# Predictions of a model fitted to DFT for known or invented materials

| Formula | Symmetry | System | Functional | Remark | Transition level ε(0/-1) measured down from the CBM [eV] |
|---|---|---|---|---|---|
| Bi₄Al₂O₉ | P2₁/c, no. 14 | antisite bismuth on the aluminum sublattice | ML-r2SCAN with HSE06 band edges | further charges may be stable | 0.89 |